Rough figures, taken from calculations and perturbed at random

Formula & Space group & Case & Theory & Pairing energy (E$_F$ = E$_v$ + E$_g$/2, isolated defects minus complex) [eV] \\
\hline
monoclinic HfO2 & P21/c & Si on Hf's site next to Zr on Hf's site & approximate HSE06 & 0.23 \\